Estimated by a model fitted to DFT

Q: What does surrogate r²SCAN+rVV10 give for P63/mmc VP(10-10) on I41/amd YPO4(110) (remark: this method failed a lab check: work of separation)?
A: The work of separation per unit area is 0.35 J/m2.

Q: What does surrogate r²SCAN+rVV10 give for P63/mmc Ru(10-10) on I41/a CaWO4(101) (remark: this method failed a lab check: work of separation)?
A: The work of separation per unit area is 1.02 J/m2.

Q: What does surrogate r²SCAN+rVV10 give for NbB(010) deposited on ZrRu(100)?
A: The work of separation per unit area is 6.84 J/m2.

Task: estimate the surrogate r²SCAN+rVV10 result for I4/mmm In(001) on I4/mcm Mo5Si3(110).
Answer: work of separation per unit area 2.39 J/m2

Task: estimate the surrogate r²SCAN+rVV10 result for Na2O(111) deposited on hexagonal ZnS(0001)B.
Answer: work of separation per unit area 0.38 J/m2

Q: What does surrogate r²SCAN+rVV10 give for Pm-3m TmMg(100) on I-42m Cu2CdGeTe4(001) (remark: this method failed a lab check: work of separation)?
A: The work of separation per unit area is 2.52 J/m2.

Task: estimate the surrogate r²SCAN+rVV10 result for Pd7Se2(001) deposited on CoPt(100).
Answer: work of separation per unit area 3.34 J/m2

Task: estimate the surrogate r²SCAN+rVV10 result for ZnCN2(110) deposited on ZnWO4(010).
Answer: work of separation per unit area 0.61 J/m2

Q: What does surrogate r²SCAN+rVV10 give for RuO2(100) deposited on GeSe(100) (remark: this method failed a lab check: work of separation)?
A: The work of separation per unit area is 1.26 J/m2.

Task: estimate the surrogate r²SCAN+rVV10 result for In(001) deposited on AlF3(01-12) (remark: this method failed a lab check: work of separation).
Answer: work of separation per unit area 0.21 J/m2

Task: estimate the surrogate r²SCAN+rVV10 result for V3Ge(100) deposited on ScVO4(110) (remark: this method failed a lab check: work of separation).
Answer: work of separation per unit area 2.35 J/m2

Q: What does surrogate r²SCAN+rVV10 give for I4/mmm MoSi2(001) on Fm-3m CaS(100) (remark: this method failed a lab check: work of separation)?
A: The work of separation per unit area is 0.7 J/m2.

Q: What does surrogate r²SCAN+rVV10 give for Fm-3m Co2FeSi(111) on Im-3m Fe(100)?
A: The work of separation per unit area is 5.57 J/m2.

Q: What does surrogate r²SCAN+rVV10 give for MoGe2(101) deposited on TiO2(110) [P4_2/mnm] (remark: this method failed a lab check: work of separation)?
A: The work of separation per unit area is 1.02 J/m2.

Q: What does surrogate r²SCAN+rVV10 give for Sr2SnS4(010) deposited on La2SiO5(10-1)?
A: The work of separation per unit area is 0.93 J/m2.

Task: estimate the surrogate r²SCAN+rVV10 result for Ru2B3(10-10) deposited on TiO2(110) [P4_2/mnm] (remark: this method failed a lab check: work of separation).
Answer: work of separation per unit area 1.76 J/m2